- HfIrIn5 (P4/mmm): ML-r2SCAN meta-GGA estimated band gap with spin-orbit coupling 0.00 eV
- Ba4As2S (I-42d): ML-HSE06 hybrid DFT estimated band gap with spin-orbit coupling 1.69 eV